Mo$_5$Si$_3$ (101) covered by ScS (100), coincidence cell 2
functional: ML-r²SCAN+rVV10
work function of ScS minus that of Mo$_5$Si$_3$: -1.76 eV